# A fitted model's guesses for materials that may not exist

Crystal; Symmetry; Functional; Compression modulus [GPa]
PtSnFe2O9; Fmm2; ML-r2SCAN+U; 173